A fitted model's guesses for possibly hypothetical materials (not calculations):

[ML-r2SCAN+rVV10] BaHgO₂ (space group P6₃/mcm): bulk modulus B_0 = 56 GPa